Machine-learning estimates, not calculations

crystalline InGaZnO4, with Ga and Zn ordered in rows, Ga vacancy beside substitutional Si on the Ga sublattice / ML-HSE06 / complex binding energy for total charge +1 0.59 eV
zinc-blende GaAs, F on As's site next to interstitial Mn / ML-estimated HSE06 / neutral-state association energy 1.28 eV